1. Sn4Ta3S10 in #99, neutral vacancy on the Ta sublattice (VTa), Ta-rich: ML-r²SCAN E_f 3.16 eV
2. SmAcAl2O6 in P4/mmm, (110) surface: ML-r²SCAN (remark: 4f levels left out) ionization energy 6.45 eV
3. SrPdIn2Sn in I4mm: ML-r²SCAN enthalpy of formation -0.62 eV per atom
4. amorphous SiO2/HfO2 with an oxide layer of 75% Te and 25% Sn: ML-r²SCAN (remark: a learned potential made the glass; this method failed a lab check; the HfO2 is largely crystalline) ΔVT -0.653 V